| formula | method | remark | formation energy [eV per atom] |
|---|---|---|---|
| amorphous Sb22Se69Te9 | ML-r²SCAN+rVV10 | a learned potential made the glass | -0.04 |
| Al0.61Hf0.31Sc0.08O1.66 glass | ML-r²SCAN+rVV10 | a learned potential made the glass | -3.45 |
| amorphous Si62Ba38 oxynitride with 60% N | ML-r²SCAN+rVV10 | a learned potential made the glass | -1.96 |
| Nb-Zn glass (40 at.% Zn, balance Nb, density 2.283 g/cm³) | ML-r²SCAN+rVV10 | a learned potential made the glass | 0.14 |
| amorphous La54Hf46 oxynitride with 39% N | ML-r²SCAN+rVV10 | a learned potential made the glass | -2.88 |
| tin hafnium magnesium strontium oxynitride glass (Hf/(Sn+Hf+Mg+Sr) = 0.25, Mg/(Sn+Hf+Mg+Sr) = 0.1, Sr/(Sn+Hf+Mg+Sr) = 0.09, N/(N+O) = 0.06) | ML-r²SCAN+rVV10 | a learned potential made the glass | -2.38 |
| Sc0.93Y0.07O1.5 glass | ML-r²SCAN+rVV10 | a learned potential made the glass | -3.77 |
| Te0.31Sn0.29Zn0.26Si0.14O1.74 glass | ML-r²SCAN+rVV10 | a learned potential made the glass | -1.72 |